Surrogate-model predictions

| crystal | symmetry | case | method | remark | result |
|---|---|---|---|---|---|
| 4H-CSi | - | sodium-sulfur pair (Na_i–S_C) | estimated HSE06 | - | complex binding energy (neutral pair from neutral constituents, > 0 is attractive) 0.46 eV |
| HfO2 | Pca21 | Li on Hf's site next to Si on Hf's site | ML-predicted HSE06 | shallow levels aren't counted | transition level (-1/-3) above E_v 1.88 eV |